Machine-learning estimates, not calculations

ML-HSE06 predicts that N substituting for O next to N in place of one O atom in bixbyite Y2O3 has a fixed-charge binding energy (q = +4) of 2.32 eV.

ML-estimated HSE06 gives the Se_C-Si_C pair in 4H-SiC a charge-neutral pair binding energy of -0.02 eV.

ML-predicted HSE06 predicts that the nearest-neighbour pair of As on the O sublattice and the I-on-O substitution in α-Al2O3 has a binding energy (positive if they attract) (As_O(+3) + I_O(+2) → As_O–I_O(+5)) of -0.38 eV.

ML-predicted HSE06 predicts that a vacancy on the Zr sublattice and substitutional N on the O site on neighbouring sites in monoclinic ZrO2 (P21/c) has a binding energy (positive if they attract) (between neutral defects) of 4.47 eV.

ML-predicted HSE06 gives the Cu_In-Zn_In pair in CuAu-I ordered InGaAs2 (an ordered alloy) a binding energy for E_F pinned at mid-gap of -0.24 eV.

ML-predicted HSE06 predicts that Si in place of one N atom beside an Ag atom occupying an Al site in wurtzite AlN has a stabilization energy of the pair in Ag_Al(0) + Si_N(+2) → Ag_Al–Si_N(+2) of 4.5 eV.

surrogate HSE06 gives N on Ge's site next to O on Ge's site in germanium a neutral binding energy of 2.18 eV.

estimated HSE06 gives a Fe_B substitution paired with an extra, interstitial C atom in cubic BN an energy gain upon Fe_B(0) + C_i(0) → Fe_B–C_i(0) of 1.66 eV.

ML-predicted HSE06 predicts that the Ga-on-P substitution with substitutional Mo on the In site as its nearest neighbour in zinc-blende InP has an energy released by the reaction Ga_P(-1) + Mo_In(+1) → Ga_P–Mo_In(0) of 1.51 eV.

ML-estimated HSE06 predicts that a nearest-neighbor pair of an extra, interstitial carbon atom and a potassium atom occupying a carbon site in cubic diamond (C) has a pair binding energy (K_C(+1) + C_i(+1) → K_C–C_i(+2)) of 5.37 eV.

estimated HSE06 predicts that substitutional lanthanum on the silicon sublattice next to a V_Si vacancy in orthorhombic Si2N2O has a fixed-charge binding energy for La_Si(-1) + v_Si(0) → La_Si–v_Si(-1) of 2.45 eV.

ML-estimated HSE06 predicts that an extra, interstitial Li atom beside As on the O site in low quartz (SiO2) has a pair binding energy at total charge 0 of 1.65 eV.

estimated HSE06 gives the first-neighbour pair formed by substitutional Cl on the O site and an empty O lattice site in anatase TiO2 a binding energy of the +5 complex of -0.1 eV.

ML-estimated HSE06 predicts that one C atom in place of a host Ga atom paired with Cl at a site normally held by As at nearest-neighbour distance in zinc-blende GaAs (F-43m) has a fixed-charge binding energy (q = 0) of 1.57 eV.

ML-predicted HSE06 predicts that the Cd_W-W_Se complex in 2H-WSe2 has a binding energy (Fermi level at mid-gap) of 0.29 eV.

ML-predicted HSE06 predicts that Pd replacing a Si atom paired with a Zn atom occupying a Si site in c-Si has a binding energy of the complex formed via Pd_Si(+1) + Zn_Si(-1) → Pd_Si–Zn_Si(0) of 1.93 eV.